Estimates for ideal, clean interfaces

Formula  Functional  Remark  Work of separation [J/m²]
R-3c GaF3(10-14) on top of P2_1/m TiS3(001)  ML-estimated r2SCAN+rVV10  -  0.35
P6_322 Ni3N(10-11) on top of Fm-3m KH(100)  ML-estimated r2SCAN+rVV10  this method failed a lab check: work of separation  1.39
Pm-3m LuMg(100) on top of Pnma Ca2SiO4(100)  ML-estimated r2SCAN+rVV10  this method failed a lab check: work of separation  1.11
Cmc21 Zn2PN3(100) on Pnma PbBr2(001)  ML-estimated r2SCAN+rVV10  -  0.46
P4/mbm Mo3B2(110) on R-3m PtCoO2(01-12)  ML-estimated r2SCAN+rVV10  -  3.9
P-62m Pd2Si(0001) on top of Pm-3m PrCd(111)  ML-estimated r2SCAN+rVV10  -  2.75
Pnma SrCaSi(100) on Pmc21 AlGaN2(010) [wurtzite (10-10)]  ML-estimated r2SCAN+rVV10  -  1.69
P6_3/mmc Ti(0001) on top of C2/c LuNbO4(110)  ML-estimated r2SCAN+rVV10  this method failed a lab check: work of separation  2.17